Learned estimates of DFT results for possibly hypothetical materials (not first-principles results):

Calculations on Sn$_{12}$Ti$_{9}$Te$_{2}$S (I$\bar{4}$m2) with ML-DFT-r2SCAN yield a N(E$_{F}$) of 0.431 per eV per atom.
With ML-DFT-r2SCAN, we obtain for Tc$_{3}$P$_{4}$Ru$_{3}$ (Pnma) a N(E$_{F}$) of 0.496 per eV per atom.